Read every value below as a machine-learned estimate of what the stated method would give, not as a calculation or measurement. Some random noise has been added.

The value we adopt for the ML-estimated r2SCAN+rVV10 work of adhesion (energy per area to part the interface into relaxed surfaces, leaving the impurity where the energy is lower) of the Tl(0001)/B-ended TaB2(0001) (aluminium diboride structure) stack with Si at 1.29 monolayer coverage between the layers (remark: this method has passed no lab check, and failed one on pairs that react) is about 1.18 J/m².
ML-estimated HSE06 puts the binding energy (drop in energy from two distant neutral defects to one neutral pair) for rock-salt MgO containing Br substituting for O and the Br_O substitutional defect as nearest neighbours at about -0.2 eV.
ML-estimated r2SCAN predicts the relaxed interfacial work of separation for the Ag(001)/polar orthorhombic hafnia-type ZrO2(100) interface after the addition of Cl at an areal density of 9.7 nm^-2 (remark: not checked against measurements) to be 0.22 J/m2.
For the work of separation (relaxed, with the impurity staying on whichever surface gives the lower energy) for the TiN(001)/Zr-ended aluminium diboride-type ZrB2(0001) interface after the addition of 12.5 atoms/nm² of Mg (remark: not checked against measurements), the ML-estimated r2SCAN value is 1.0 J/m2.
ML-estimated HSE06 | the Mo interstitial directly beside substitutional W in Ge (remark: all defects neutral) | defect-pair binding energy | 2.2 eV
In the case of Te occupying one Si site at an interface site in the AuGa2 (fluorite type)/SiGe(001) stack (remark: an idealized interface), the energy of segregation (dopant at the optimal interface site minus dopant in the semiconductor) from ML-estimated r2SCAN is about -2.0 eV.
